Machine-learning estimates, not calculations

m-ZrO2, Ag on Zr's site next to W on Zr's site by ML-estimated HSE06 -> energy lowering upon pairing, Ag_Zr(0) + W_Zr(+2) → Ag_Zr–W_Zr(+2) 0.36 eV
Al2O3 (R-3c), Au interstitial carrying total charge +3, corundum by ML-r2SCAN -> kinetic barrier to long-range diffusion 3.01 eV